Compound  Symmetry  System  Theory  Surface formation energy [J/m^2]
Li9In4Sn5  P-3m1  (10-11) surface  ML-DFT-r2SCAN  0.52